# A fitted model's guesses for materials that may not exist

## Mg2La–ZnO(000-1) interface
ML-r2SCAN with HSE06 band edges results
remark: this method failed a lab check
electron barrier: -0.16 eV

## orthorhombic CaYCuTe2Se in Cmcm, migration of the copper vacancy, ion charge: 1, path: the easiest
ML-HSE06 on a learned potential's paths results
migration barrier: 0.78 eV